* La3ZrAl4Ge4 (P63mc): ML-r²SCAN+rVV10, quasi-harmonic to first order mean linear thermal expansion at 300 K by r2SCAN 11 10⁻⁶/K
* BeS (beryllium sulfide) (F4̄3m, #216): ML-r²SCAN+rVV10, quasi-harmonic to first order mean linear thermal expansion at 300 K by r2SCAN 6 10⁻⁶/K